Values estimated by a neural network for known or invented materials (not calculations).

We ran ML-r2SCAN+rVV10 on R-3m KPrO2(10-14) on R-3m RbYS2(10-14) and found that its interface dipole is -1.14 eV.
When monoclinic BaBiO3(111) covered by cubic Au(111) is calculated with ML-r2SCAN+rVV10, the interface dipole is 0.75 eV.
When hexagonal Na3As(0001) covered by cubic HfN(100) is calculated with ML-r2SCAN+rVV10, the interface dipole is 0.69 eV.
We ran ML-r2SCAN+rVV10 on trigonal SiO2(10-11) covered by rhombohedral InF3(01-12), lattice match 2 and found that its interface dipole is -1.39 eV.
When trigonal Pr2O3(0001) covered by cubic BaZrO3(100) is calculated with ML-r2SCAN+rVV10, the interface dipole is -0.28 eV.
When R-3m RbTmO2(10-11) on R-3m Sr2NI(10-11), fit 2 is calculated with ML-r2SCAN+rVV10, the interface dipole is -1.84 eV.
We ran ML-r2SCAN+rVV10 on cubic CaS(100) covered by cubic LiGa(100), lattice match 2 and found that its interface dipole is 0.96 eV.
When R32 Ni3Se2(10-11) on P63/mmc SrIn2P2(0001) is calculated with ML-r2SCAN+rVV10, the interface dipole is 0.17 eV.
We ran ML-r2SCAN+rVV10 on rhombohedral GeSe(11-20) covered by cubic BeTe(110) and found that its interface dipole is 0.08 eV.
We ran ML-r2SCAN+rVV10 on cubic SrHfO3(100) covered by rhombohedral Ba2PCl(10-14) and found that its interface dipole is 0.04 eV.
When AgScS2(10-14) [P-3m1] covered by cubic CeO2(111) is calculated with ML-r2SCAN+rVV10, the interface dipole is -0.98 eV.
When orthorhombic LaOS(110) covered by monoclinic ZnWO4(010) is calculated with ML-r2SCAN+rVV10, the interface dipole is 1.14 eV.
We ran ML-r2SCAN+rVV10 on Pm-3m TiRu(100) on F-43m ZnTe(110) and found that its interface dipole is -0.28 eV.
When Pnma SrIn2O4(100) on I-42d SiTe2(100), fit 3 is calculated with ML-r2SCAN+rVV10, the interface dipole is -0.80 eV.
When cubic LiI(110) covered by hexagonal V2AlC(10-10) is calculated with ML-r2SCAN+rVV10, the interface dipole is 0.67 eV.
When orthorhombic Ba3P4(010) covered by tetragonal GdVO4(100) is calculated with ML-r2SCAN+rVV10, the interface dipole is 1.35 eV.
When rhombohedral MgPSe3(0001) covered by tetragonal CdGeAs2(100) is calculated with ML-r2SCAN+rVV10, the interface dipole is 0.06 eV.
We ran ML-r2SCAN+rVV10 on monoclinic AlGa3N4(010) [wurtzite (11-20)] covered by cubic Ca2Nb2O7(110) and found that its interface dipole is -0.86 eV.
When Pm-3m CsCl(110) on Pm-3m BaSnO3(100), fit 3 is calculated with ML-r2SCAN+rVV10, the interface dipole is -1.11 eV.
We ran ML-r2SCAN+rVV10 on monoclinic Gd3BiO3(001) covered by orthorhombic KCuO2(010) and found that its interface dipole is -0.95 eV.
We ran ML-r2SCAN+rVV10 on tetragonal BaTiO3(100) covered by tetragonal TaO2(100) and found that its interface dipole is 0.54 eV.
We ran ML-r2SCAN+rVV10 on Pnma LaLuO3(100) on Fd-3m Ge(111), fit 3 and found that its interface dipole is -1.85 eV.
When orthorhombic CdP2(100) covered by cubic BaSe(100) is calculated with ML-r2SCAN+rVV10, the interface dipole is -1.05 eV.
We ran ML-r2SCAN+rVV10 on hexagonal K3As(10-11) covered by tetragonal GeO2(110) and found that its interface dipole is 3.42 eV.
When R-3m Bi2Te2Se(0001) on Fd-3m MgSc2S4(110) is calculated with ML-r2SCAN+rVV10, the interface dipole is -0.30 eV.
When orthorhombic Rb2P3(111) covered by hexagonal NbAu2(10-10) is calculated with ML-r2SCAN+rVV10, the interface dipole is 2.43 eV.
We ran ML-r2SCAN+rVV10 on orthorhombic ZrO2(100) covered by cubic HoTl(110) and found that its interface dipole is -0.10 eV.
We ran ML-r2SCAN+rVV10 on cubic ZnS(110) covered by tetragonal AlGaAs2(112) [zincblende (110)] and found that its interface dipole is 0.05 eV.
When orthorhombic Bi2Al4O9(100) covered by trigonal ZrTe2(0001) is calculated with ML-r2SCAN+rVV10, the interface dipole is 0.32 eV.
We ran ML-r2SCAN+rVV10 on cubic Ar(110) covered by cubic K2O(110) and found that its interface dipole is 0.08 eV.
We ran ML-r2SCAN+rVV10 on tetragonal SnO2(101) covered by cubic Mo(110) and found that its interface dipole is -1.03 eV.
We ran ML-r2SCAN+rVV10 on monoclinic Ga2O3(100) covered by cubic SrSe(100) and found that its interface dipole is -0.61 eV.